Rough figures, taken from calculations and perturbed at random.

Our approximate HSE06 estimate of the partition energy in Si0.5Ge0.5 relative to Si for the Si0.5Ge0.5/Si(001) heterojunction with H incorporated interstitially at the interface (1.69 x 10^14 cm^-2) (remark: the alloy is an ordered stand-in) is 0.2 eV.
For the junction between In0.8125Al0.1875As0.3125P0.6875 and InP, (110) orientation, at the in-plane lattice constant of InP, approximate HSE06+SOC gives the VBO (In0.8125Al0.1875As0.3125P0.6875 − InP) as about 0.1 eV.
With exchange and correlation described by approximate r2SCAN, the activation barrier for 3D migration (upper bound) for migration of the He interstitial in hexagonal La2O3 (q = 0) (remark: The lowest form's or the saddle's largest moves, in the smaller cell and then in HSE06, add up to over 0.8 Å, so HSE06's value is less sure) is 1.8 eV.
In the approximate HSE06 description of the Al0.25Ga0.75N/GaN(0001) heterojunction with an interfacial C_N defect (2.85 x 10^14 cm^-2), the segregation energy from bulk GaN is -0.03 eV.
Within approximate HSE06+SOC, the CBO (ZnO − Mg0.375Zn0.625O) for the junction between Zn0.625Mg0.375O and ZnO, (0001) orientation, at the in-plane lattice constant of In0.0625Ga0.9375N comes to about -0.4 eV.
The approximate r2SCAN prediction for the energy barrier for three-dimensional migration of migration of the Co interstitial in cuprite Cu2O (q = 0, unpaired electrons: 3) (remark: The search reached its limit of time before it had tried every likely hop, so a lower path is likelier than usual; Not every hop of the path was converged in the final supercell) is 1.16 eV.
For the Bi-on-As or Bi-on-P substitutional defect at the interface of In0.5Ga0.5P on (001) GaAs (0.78 x 10^14 cm^-2), the approximate r2SCAN segregation energy from bulk In0.5Ga0.5P is about -0.16 eV.
When the Fe–vacancy pair moving on the In sublattice in bixbyite In2O3 (q = -3, unpaired electrons: 5) is treated with approximate r2SCAN, the highest transition-state energy among solute hops is 2.28 eV.
The approximate PBE0 pair binding energy for Ta_Hf^+ + N_i^3+ → (Ta_Hf–N_i)^4+ (positive if bound) for Ta on Hf's site next to interstitial N in monoclinic HfO2 (P21/c) (remark: Ta_Hf–N_i can rearrange into a lower defect; N_i can rearrange into a lower defect) is -0.45 eV.
At the approximate HSE06 level, the metastable trap depth Ec − Et (2-/-) for Sc incorporated on the Zr sublattice complexed with Ca incorporated on the Zr sublattice in m-ZrO2 (remark: the host may rearrange around Ca_Zr–Sc_Zr(-1)) is 3.65 eV.
Our approximate r2SCAN estimate of the minimum energy found with respect to the nearest pair for charge -1 and defect–defect distance 4.36 Å for Sn incorporated on the Hf sublattice complexed with N incorporated on the O sublattice in monoclinic HfO2 is about 0.15 eV.
The table lists the approximate r2SCAN segregation energy from bulk In0.25Ga0.75As for the Mg-on-Ga or Mg-on-In substitutional defect at the interface of In0.25Ga0.75As on (001) GaAs (1.56 x 10^14 cm^-2) as 0.1 eV.
In this work, the pair binding energy for neutral pair from neutral constituents (positive if bound) for C incorporated on the B sublattice complexed with Be incorporated on the B sublattice in hexagonal BN at the approximate HSE06 level is 4.6 eV.
